Estimates for ideal, clean interfaces

Crystal; Functional; Remark; Work of separation [J m-2]
Pm-3m NdZn(100) on I4/mcm BaTe2(100); ML-predicted r2SCAN+rVV10; this method failed a lab check: work of separation; 1.83
TiTc(111)/NbIr₃(110); ML-predicted r2SCAN+rVV10; -; 5.92